Estimates, from a fitted model

Each compound, then its ML-estimated dielectric constant ε_∞
Sm₂NiO₄ 4.67
GeMg₂O₆Pb 3.92
cupric iodide 6.9
GeTe₀.₄Se₀.₆ 22.1
Fe₂W₃O₈ 5.7
AlZn₉P₇ 9.9
Rb₀.₇₅K₀.₂₅Cl (#225) 2.22
Sr₂GaAsSe₅ 6.6
Li₃Ho₀.₉₅Tb₀.₀₅Sb₂ 11.3
Pb₂Bi₁.₉₈Sb₀.₀₂Se₅ 22.4
Sr₃Ti₁.₈₅Ru₀.₁₅O₇ 4.69
MnPO4 3.62
OSi₀.₄₈Ge₀.₀₂As₀.₇Te₀.₈ 6.7
GaAgSO5 3.00
LiBrO₃ 3.01
Sm₂SrS₄ 6.0